The following values are all machine-learning estimates of the named functional's results, rather than calculations or measurements. Some random noise has been added.

Method: surrogate r2SCAN; property: minimum segregation energy (interface minus semiconductor interior, at the most favourable site); structure: Se on the Si sublattice at the interface that Si(110) forms with Zr5Te4 (remark: an idealized interface); value: -2.9 eV.
With the surrogate HSE06 functional, the pairing energy for neutral defects (isolated defects minus complex) for a cadmium substitutional complexed with an indium substitutional in silicon works out to 0.7 eV.
In the surrogate r²SCAN+rVV10 description of TiSi2(111) (C54 type) covered first with 7.4 Mg atoms per square nanometre and then with CuAu(101) (remark: this method has passed no lab check, and failed one on pairs that react), the work of separation (relaxed separated slabs minus the joined interface, per unit area, with the impurity on its preferred side) is about 2.13 J/m2.
Modelling a Ni_{Si}-Pt_{Si} pair in zinc blende SiGe (alloy with ordered site occupancy) with surrogate HSE06, one finds that the association energy (> 0 is attractive) for neutral pair from neutral constituents is about 0.4 eV.
If surrogate r2SCAN is used for interstitial Nb at the interface between NiGe and Si(100) (remark: an idealized interface), the resulting segregation energy (energy change on moving the dopant from inside the semiconductor to its most stable interface site) is -2.1 eV.
In the surrogate r²SCAN+rVV10 description of a film of Au(111) on Nb-terminated aluminium diboride-type NbB2(0001) with 3.0 atoms/nm² of N at the interface (remark: this method has passed no lab check, and failed one on pairs that react), the relaxed work of adhesion is 2.8 J/m2.
Estimated incremental interstitial binding energy for a single Mo interstitial attached to the vacancy-dopant cluster P3V in Ge (remark: all defects neutral) (surrogate HSE06): 3.64 eV.
